Machine-learning estimates, not calculations

Within ML-predicted DFT-HSE06, a missing Hf atom complexed with interstitial Ni in monoclinic HfO2 [P21/c] is found to have an association energy ((v_Hf–Ni_i)^• formed from v_Hf′ + Ni_i^••, isolated defects minus complex) of 3.6 eV.
Within surrogate DFT-HSE06, Be incorporated on the Si sublattice complexed with interstitial F in 3C-SiC is found to have an association energy ((Be_Si–F_i)′ formed from Be_Si^× + F_i′, isolated defects minus complex) of 2.26 eV.
Antisite N on the Ga sublattice complexed with interstitial H in GaN (gallium nitride) was studied in estimated DFT-HSE06 (remark: shallow levels aren't counted), where its double donor level (+/2+) above Ev equals 0.66 eV.
Within estimated DFT-HSE06, substitutional Si complexed with substitutional Ti in diamond (C) is found to have an association energy (Fermi level at the valence band maximum, isolated defects minus complex) of -0.4 eV.
Within ML-predicted DFT-HSE06, As on Si's site next to Sc on Si's site in α-quartz SiO2 [P3221] is found to have an association energy ((As_Si–Sc_Si)′′ formed from As_Si′ + Sc_Si′, isolated defects minus complex) of -0.52 eV.
Within ML-DFT-HSE06, Mg incorporated on the Al sublattice complexed with Sr incorporated on the Al sublattice in α-Al2O3 is found to have an association energy (Fermi level in the middle of the gap, isolated defects minus complex) of -0.44 eV.
Within ML-estimated DFT-r2SCAN, Pd hopping between interstitial positions in monoclinic ZrO2 (1+ charge state) is found to have a migration barrier of 2.77 eV.